Rough figures, taken from calculations and perturbed at random

4H-SiC (space group P63mc), nearest-neighbor pair of interstitial O and an extra, interstitial N atom / approximate HSE06 (remark: N_i–O_i can rearrange into a lower defect; the host may rearrange around N_i–O_i(+1)) / CBM-referenced depth of ε(+2/+1) 2.62 eV
corundum (Al2O3), interstitial H with F at a site normally held by O as its nearest neighbour / approximate HSE06 / transition level above valence band (+2/0) 5.19 eV
β-Ga2O3, first-neighbour pair formed by a single Hf atom replacing Ga and the Cl_O substitutional defect / approximate HSE06 (remark: the host may rearrange around Cl_O–Hf_Ga(0); at or just beyond a band edge in HSE06) / thermodynamic charge transition level (+2/0) from the valence band 4.7 eV
LiTaO3 (space group R3c), interstitial He in charge state 0, rhombohedral / approximate r2SCAN / kinetic barrier to long-range diffusion (in all three dimensions) 1.34 eV
Si-I, nearest-neighbour pair of In on the Si sublattice and substitutional Bi on the Si site / approximate HSE06 / binding energy evaluated at the conduction band's bottom 0.35 eV
rock-salt MgO, complex of Li on the Mg site and a V_Mg vacancy / approximate HSE06 / defect-pair binding energy for Li_Mg(-1) + v_Mg(0) → Li_Mg–v_Mg(-1) 0.31 eV
polar orthorhombic HfO2 (space group Pca21), Ti_Hf-Y_Hf complex / approximate HSE06 (remark: the host may rearrange around Ti_Hf–Y_Hf(+1)) / ε(+1/0) − E_V 0.15 eV
bulk 2H-WS2, vacancy on the W sublattice paired with Mo substituting for W at nearest-neighbour distance / approximate HSE06 / binding energy of the -2 complex 0.46 eV
crystalline InGaZnO4, with Ga and Zn ordered in rows, Ge_int carrying total charge +2 / approximate r2SCAN / long-range migration barrier (along [0 1 0]) 2.29 eV
Si2N2O, interstitially diffusing Cr carrying total charge +1, orthorhombic, unpaired electrons: 5 / approximate HSE06 / diffusion barrier (along [0 0 1]) 0.22 eV
monoclinic ZrO2 (space group P21/c), C on O's site next to N on O's site / approximate HSE06 (remark: C_O–N_O(+7) may not be converged; C_O(+6) may not be converged; a level of C_O–N_O may be missing) / binding energy at E_F = the host's own trapped hole's level -4.73 eV
La2O3, Ge interstitial [0], hexagonal / approximate r2SCAN (remark: The lowest form's or the saddle's largest moves, in the smaller cell and then in HSE06, add up to over 0.8 Å, so HSE06's value is less sure) / migration enthalpy (within the (0 0 1) plane) 0.69 eV
Al (space group Fm-3m), substitutional Au on the Al sublattice diffusing with a Al vacancy, fcc / approximate r2SCAN / rate-limiting migration barrier (in all three dimensions) 0.45 eV
zinc-blende GaAs, C on As's site next to interstitial Li / approximate HSE06 / binding energy evaluated at the conduction band's bottom 0.13 eV
wurtzite AlN, nearest-neighbour pair of one Si atom in place of a host Al atom and Ti on the Al sublattice / approximate HSE06 / +2/+1 level below the conduction band minimum 2.73 eV
wurtzite ZnO (space group P63mc), nearest-neighbor pair of a Zn vacancy and N replacing an O atom / approximate HSE06 (remark: N_O–v_Zn(+3) can rearrange into a lower defect; N_O–v_Zn can rearrange into a lower defect; the host may rearrange around N_O(+3)) / binding energy for N_O(+3) + v_Zn(0) → N_O–v_Zn(+3) 5.41 eV